The following values are all machine-learning estimates of the named functional's results, rather than calculations or measurements. Some random noise has been added.

With exchange and correlation described by ML-estimated r2SCAN+rVV10, the relaxed adhesion energy (work per area to split the interface, minimized over which surface keeps the impurity) for the Cd(0001)/rhenium diboride-type ReB2(10-10) interface with 0.92 ML of S (remark: this method has passed no lab check, and failed one on pairs that react) is 0.6 J/m².
Q: What is the ML-estimated r2SCAN interfacial dopant segregation energy for Al at an interstitial site placed at the amorphous La0.9Ga0.1O1.5-on-SiGe(001) interface (remark: an idealized interface; a learned potential made the glass)? A: -4.8 eV.
Question: For the nearest-neighbour pair of an extra Ag atom between lattice sites and B occupying one Si site in Si (Fd-3m), what is the binding energy (energy released when two neutral defects form a neutral pair) in ML-estimated HSE06? Answer: 1.26 eV.
ML-estimated r2SCAN puts the segregation energy (energy change on moving the dopant from inside the semiconductor to its most stable interface site) for Al on the Si sublattice at the boundary between Si(111) and a film of Y3Ge5 (remark: an idealized interface) at -1.0 eV.
For reference, the ML-estimated HSE06 binding energy (cost of moving the two defects far apart, all species neutral) for an empty Ge lattice site and Pt substituting for Ge side by side in SiGe is 1.66 eV.
Note on the Hf interstitial at the Ge(001) face beneath a layer of Ca5Si3 (remark: an idealized interface): bulk-to-interface transfer energy (dopant energy at the best interface site minus that in the semiconductor) with ML-estimated r2SCAN is about -3.0 eV.
We consider the Se_C substitutional defect and Mn at a site normally held by Si in adjacent positions in the 3C-SiC lattice, for which the ML-estimated HSE06 binding energy (cost of moving the two defects far apart, all species neutral) is 2.72 eV.
In the case of Sb occupying one Se site with an adsorbed Hf atom as its nearest neighbour in monolayer MoSe2, the defect-pair binding energy (all species neutral, positive for attraction) from ML-estimated HSE06 is -0.1 eV.
